bilayer CdAlCl4 / ML-r2SCAN+rVV10 (remark: this method failed a lab check) / separation work: 0.165 J m⁻²
2L-Zr2PCl2 / ML-r2SCAN+rVV10 (remark: this method failed a lab check) / separation work: 0.264 J m⁻²
2L-Ti2GaS2 / ML-r2SCAN+rVV10 (remark: this method failed a lab check) / separation work: 0.405 J m⁻²
2L-AgBiP2Se6 / ML-r2SCAN+rVV10 (remark: this method failed a lab check) / separation work: 0.262 J m⁻²
bilayer Ni2BiTe2 / ML-r2SCAN+rVV10 (remark: this method failed a lab check) / separation work: 0.443 J m⁻²
2L-V2Se / ML-r2SCAN+rVV10 (remark: this method failed a lab check) / separation work: 0.489 J m⁻²
2L-HfMoSe4 / ML-r2SCAN+rVV10 (remark: this method failed a lab check) / separation work: 0.331 J m⁻²
2L-FeOCl / ML-r2SCAN+rVV10 (remark: this method failed a lab check) / separation work: 0.222 J m⁻²
2L-ThTe3 / ML-r2SCAN+rVV10 (remark: this method failed a lab check) / separation work: 0.294 J m⁻²
bilayer MoO3 / ML-r2SCAN+rVV10 (remark: this method failed a lab check) / separation work: 0.381 J m⁻²
bilayer NbOsTe4 / ML-r2SCAN+rVV10 (remark: this method failed a lab check) / separation work: 0.374 J m⁻²
2L-WAg2Te4 / ML-r2SCAN+rVV10 (remark: this method failed a lab check) / separation work: 0.322 J m⁻²
2L-CoNbTe4 / ML-r2SCAN+rVV10 (remark: this method failed a lab check) / separation work: 0.367 J m⁻²
bilayer NbSe4Br / ML-r2SCAN+rVV10 (remark: this method failed a lab check) / separation work: 0.272 J m⁻²
bilayer ZnTeO3(H2O) / ML-r2SCAN+rVV10 (remark: this method failed a lab check) / separation work: 0.382 J m⁻²
2L-VOsSe4 / ML-r2SCAN+rVV10 (remark: this method failed a lab check) / separation work: 0.369 J m⁻²
2L-SrPI3 / ML-r2SCAN+rVV10 (remark: this method failed a lab check) / separation work: 0.191 J m⁻²
2L-TaGe2Te2 / ML-r2SCAN+rVV10 (remark: this method failed a lab check) / separation work: 0.353 J m⁻²
2L-Ta3SeI7 / ML-r2SCAN+rVV10 (remark: this method failed a lab check) / separation work: 0.264 J m⁻²
2L-TiTeS / ML-r2SCAN+rVV10 (remark: this method failed a lab check) / separation work: 0.319 J m⁻²
2L-GaCoTe3 / ML-r2SCAN+rVV10 (remark: this method failed a lab check) / separation work: 0.331 J m⁻²
2L-GeS2 / ML-r2SCAN+rVV10 (remark: this method failed a lab check) / separation work: 0.243 J m⁻²
2L-TaCo2Te2 / ML-r2SCAN+rVV10 (remark: this method failed a lab check) / separation work: 0.378 J m⁻²
bilayer SnBi2Te4 / ML-r2SCAN+rVV10 (remark: this method failed a lab check) / separation work: 0.310 J m⁻²